Estimates from a network trained on simulations for real and hypothetical materials (not calculations):

ML-r²SCAN with HSE06 band edges run on film of ScPd on 4H-SiC(0001) (remark: this method failed a lab check) finished: n-type barrier height = 1.36 eV